| Formula | Method | Remark | Electron barrier from the first layer into the second [eV] |
|---|---|---|---|
| In0.0625Al0.875Ga0.0625N/Al0.875Ga0.125N on Al0.1875Ga0.8125N(10−10) | ML-HSE06+SOC | this method failed a lab check | 0.23 |